Machine-learning estimates, not calculations

{"formula": "o-HfO2", "sg": "Pca21", "case": "Be_Hf-Mg_Hf pair", "xc": "estimated HSE06", "remark": "shallow levels aren't counted", "-1/-2 ionization level above the VBM [eV]": 1.6}